Machine-learning estimates, not calculations

A La_Zr substitution paired with P substituting for Zr in monoclinic ZrO2 was studied in surrogate HSE06, where its binding energy at E_F = the host's own trapped hole's level equals 0.5 eV.
K(i) with charge +1 in SnO2 (rutile) was studied in ML-predicted HSE06, where its migration barrier equals 0.41 eV.
Ag on Ti's site next to Zn on Sr's site in tetragonal SrTiO3 was studied in surrogate HSE06, where its binding energy evaluated at mid-gap equals 0.24 eV.
Within estimated HSE06, Te on the O sublattice paired with one F atom in place of a host O atom at nearest-neighbour distance in bixbyite In2O3 (Ia-3) is found to have a neutral binding energy of 0.31 eV.
Within ML-estimated HSE06, As on Si's site next to P on Si's site in beta-Si3N4 (remark: shallow levels aren't counted) is found to have a -2/-4 charge-state transition energy above the VBM of 5.42 eV.
The As_N-C_N pair in wurtzite AlN (P63mc) was studied in surrogate HSE06, where its pair binding energy at total charge +4 equals 1.46 eV.
S on interstitial sites with charge 0 in LaAlO3 (R-3c) (rhombohedral) was studied in estimated r2SCAN, where its migration barrier equals 1.14 eV.
Within ML-estimated HSE06, the Sr_Ga substitutional defect immediately neighbouring Fe on the Zn sublattice in InGaZnO4 (P2/m) (an ordered alloy) (remark: shallow levels aren't counted) is found to have a position of the +1/0 level above the VBM of 0.59 eV.